Calculated results with some random noise added

We ran approximate HSE on tantalum replacing hafnium next to scandium replacing hafnium in Hf1 O2 (Pca21, #29) (remark: some electrons of Sc_Hf–Ta_Hf(-4) may be the host's own; some electrons of Ta_Hf(-3) may be the host's own) and found that its binding energy Eb for Sc_Hf^{-1} + Ta_Hf^{-3} → (Sc_Hf-Ta_Hf)^{-4} (energy released on pairing) is -0.33 eV. When interstitial carbon next to vanadium replacing silicon in 4H-SiC is calculated with approximate HSE (remark: at or just beyond a band edge in HSE06), the E(-1/-2) - E_VBM is 3.22 eV.